Neural-network predictions for materials that may not exist (not first-principles results):

[ML-r2SCAN+rVV10] MgMoO4 (R-3), (10-11) surface plane: ionization potential (IP) = 7.81 eV